Machine-learning estimates, not calculations

{"formula": "baddeleyite-type HfO2", "case": "Li_i interstitial next to interstitial N", "xc": "ML-HSE06", "binding energy when E_F lies at mid-gap [eV]": 0.64}
{"formula": "α-Al2O3", "case": "Ge_Al-Mo_Al complex", "xc": "estimated HSE06", "binding energy with pair and constituents neutral [eV]": 0.56}
{"formula": "α-quartz SiO2", "sg": "P3221", "case": "vacant oxygen site next to interstitial copper", "xc": "estimated HSE06", "energy lowering upon pairing, v_O(0) + Cu_i(0) → v_O–Cu_i(0) [eV]": 1.78}
{"formula": "Hf0.5Zr0.5O2 in hafnia's polar orthorhombic form, with Hf and Zr in alternate (001) planes", "case": "nearest-neighbor pair of substitutional Cd on the Zr sublattice and As on the O site", "xc": "ML-predicted HSE06", "fixed-charge binding energy for As_O(+3) + Cd_Zr(-2) → As_O–Cd_Zr(+1) [eV]": 2.21}
{"formula": "4H-SiC", "case": "nearest-neighbor pair of a Mg_C substitution and substitutional In on the Si sublattice", "xc": "ML-predicted HSE06", "charge-neutral pair binding energy [eV]": 2}